Machine-learning estimates, not calculations

With surrogate HSE06, we obtain for Mg substituting for Si and a single Bi atom replacing Si side by side in 4H-SiC [P63mc] a charge-neutral pair binding energy of 2.53 eV.
With ML-predicted HSE06, we obtain for the Zn_Ga-O_i pair in InGaZnO4 [P2/m] (an ordered alloy) a fixed-charge binding energy (q = -1) of 0.07 eV.
With surrogate r2SCAN, we obtain for the C_O-V_O pair, q = -2 in Y3Al5O12 (garnet) an activation energy for migration of 3.56 eV.
Calculations on C at a site normally held by Ge and Se at a site normally held by Ge on neighbouring sites in germanium with ML-predicted HSE06 yield a binding energy (positive if they attract) (C_Ge(0) + Se_Ge(+2) + 2 e⁻ → C_Ge–Se_Ge(0)) of 0.44 eV.
With estimated HSE06, we obtain for a K atom occupying a Si site paired with interstitial Cu in α-quartz SiO2 a binding energy at E_F = the conduction band's bottom of -0.59 eV.
Calculations on an extra Cr atom between lattice sites adjacent to Al substituting for Si in beta-Si3N4 [P63/m] with ML-estimated HSE06 yield a binding energy (positive if they attract) (Al_Si(0) + Cr_i(+2) → Al_Si–Cr_i(+2)) of 1.68 eV.
Calculations on a complex of C on the O site and Y replacing a La atom in rhombohedral LaAlO3 with surrogate HSE06 yield a binding energy when E_F lies at the conduction band's bottom of 0.1 eV.
Calculations on the Sc_Ti-Fe_i pair in antiferrodistortive SrTiO3 with surrogate HSE06 (remark: shallow levels aren't counted) yield a ε(0/-1) referenced to the valence band edge of 3.31 eV.
Calculations on Ba occupying one Si site and one Ga atom in place of a host Si atom on neighbouring sites in c-Si with surrogate HSE06 yield a binding energy of the pair in charge state 0 of 1.22 eV.
Calculations on Ge substituting for Be paired with Se at an O site in wurtzite BeO with surrogate HSE06 (remark: shallow levels aren't counted) yield a transition level above valence band (-2/-3) of 9.46 eV.
Calculations on a nearest-neighbor pair of Y replacing a Ga atom and Fe at a Ga site in wurtzite GaN [P63mc] with estimated HSE06 (remark: shallow levels aren't counted) yield a transition level for 0/-1 relative to the VBM of 2.7 eV.
Calculations on a nearest-neighbor pair of an Y_C substitution and substitutional Au on the C sublattice in diamond with estimated HSE06 yield a pair binding energy at total charge -2 of 3.44 eV.